Surrogate-model predictions

polar orthorhombic HfO2, C at an O site paired with W substituting for Hf by ML-predicted HSE06 => binding energy (positive if they attract) (C_O(+2) + W_Hf(+2) → C_O–W_Hf(+4)) 0.97 eV